Machine-learning estimates, not calculations

Compound & Theory & Remark & Ideal work of separation [J/m²] \\
\hline
trigonal CaMg2Sb2 (10-11)/β-BeO2H2 (011) junction & ML-estimated r2SCAN+rVV10 & - & 0.65 \\
wurtzite-stannite Cu2CdSiSe4 (010)/rhombohedral Bi2Te3 (0001) junction & ML-estimated r2SCAN+rVV10 & - & 0.24 \\
hexagonal NbN (10-11)/rhombohedral Ba3As2O8 (01-12) junction & ML-estimated r2SCAN+rVV10 & this method failed a lab check: work of separation & 1.38 \\
body-centered cubic Nb (110)/rhombohedral Ba2NF (01-12) junction & ML-estimated r2SCAN+rVV10 & this method failed a lab check: work of separation & 0.58 \\
cubic HfN (100)/hexagonal TiSe (10-10) junction & ML-estimated r2SCAN+rVV10 & - & 1.06 \\
B1 TbTe (100)/pyrite-type PdAs2 (110) junction & ML-estimated r2SCAN+rVV10 & - & 1.35 \\
Pm-3m Ni3Ge(111) on P-3m1 CaMg2As2(0001) & ML-estimated r2SCAN+rVV10 & this method failed a lab check: work of separation & 1.5 \\
ZrSi (111)/Re (0001) interface & ML-estimated r2SCAN+rVV10 & this method has passed no lab check, and failed one on pairs that react & 3.82 \\
CsCl-type YAg (110)/hexagonal Pd2Ge (10-10) junction & ML-estimated r2SCAN+rVV10 & - & 3.08 \\
cubic RuAl (100)/tetragonal TaAs (001) junction & ML-estimated r2SCAN+rVV10 & - & 5.76 \\
Sn-terminated CaSnO3 (010)/Mo (110) interface & ML-estimated r2SCAN+rVV10 & this method failed a lab check: a work of adhesion's change between two substrates & 3.09 \\
cubic LaSe (100)/rhombohedral LiRhO2 (10-14) junction & ML-estimated r2SCAN+rVV10 & this method failed a lab check: work of separation & 2.65 \\
C2/m Ni3Sn4(001) on P6/mmm YCo5(10-10) & ML-estimated r2SCAN+rVV10 & - & 3.1 \\
tetragonal InGaSb2 (001) [zincblende (100)]/orthorhombic ZnCl2 (010) junction & ML-estimated r2SCAN+rVV10 & - & 0.74 \\
B2 SmRh (111)/orthorhombic Si2N2O (100) junction & ML-estimated r2SCAN+rVV10 & this method failed a lab check: work of separation & 3.29 \\
β-TeO3 (01-12)/rhombohedral MgCN2 (01-12) junction & ML-estimated r2SCAN+rVV10 & - & 1.29 \\
B2 LiTl (110)/trigonal CaMg2Bi2 (10-11) junction & ML-estimated r2SCAN+rVV10 & this method failed a lab check: work of separation & 0.66 \\
Cu3Au-type VIr3 (111)/hexagonal close-packed Lu (0001) junction & ML-estimated r2SCAN+rVV10 & - & 4.58 \\
I4/mmm OsAl2(001) on Fm-3m LiBr(100) & ML-estimated r2SCAN+rVV10 & - & 0.33 \\
Pa-3 FeS2(100) on P-31m SrSb2O6(10-12) & ML-estimated r2SCAN+rVV10 & - & 0.98 \\
Pm-3m CuAu3(110) on P63/mmc InGaO3(11-20) & ML-estimated r2SCAN+rVV10 & this method failed a lab check: work of separation & 1.39 \\
orthorhombic CaZrO3 (010)/orthorhombic AgCuS (010) junction & ML-estimated r2SCAN+rVV10 & - & 0.54 \\
P21212 Pd7Se4(010) on Pm-3m MgPd(110) & ML-estimated r2SCAN+rVV10 & - & 2.13 \\
monoclinic Sr2Ru3O10 (10-1)/cubic CaS (100) junction & ML-estimated r2SCAN+rVV10 & this method failed a lab check: work of separation & 1.11 \\